Estimates, from a fitted model

# ML-estimated thermal conductivity [W/(m K)]; ML-estimated bulk modulus [GPa]; ML-estimated formation enthalpy [eV/atom]
SeS2: 2.19 10.8 0.00
TiCuCo [F-43m, No. 216]: 22.0 158 -0.22
MgTeO3: 2.33 63 -1.97
ordered Mg0.5Hg0.5SiSb2: 2.58 56 -0.07
NdNiSb: 6.1 85 -0.96
Sr(HO)2: 8.1 31.8 -2.01
BeSnAs2: 11.1 70 -0.19
Na9Y3Ce12O32F2: 2.72 98 -3.33
Cd0.6Ca0.4F2: 2.54 88 -3.13
Nd2CdSe4: 1.53 60 -1.71
TiCr2Se0.12S3.88: 1.88 77 -1.14
Cd3Sb2Te6: 0.58 30.9 -0.29
GeBa0.92Mn0.08S2: 0.94 39.1 -1.34
KAgS [Pnma, No. 62]: 0.92 27.9 -0.80
Sr4TbB3O10: 1.50 81 -3.25
Al0.59In0.41As: 7.3 70 -0.47
Zr0.9Ti0.1CoSb: 11.9 134 -0.77
Zn0.84Be0.04Mg0.12Se0.95S0.05: 3.40 65 -0.94
BaZrSe3: 0.79 61 -1.89
NiAlTe2 [I-42d, No. 122]: 4.69 47.3 -0.46
RbZnGa3Se6: 1.04 29.2 -0.93
NbCu3Se0.78S3.22: 2.93 44.5 -0.69
Nd6FeAsO13: 1.84 140 -3.19
Yb3NbV2O12: 3.46 149 -3.24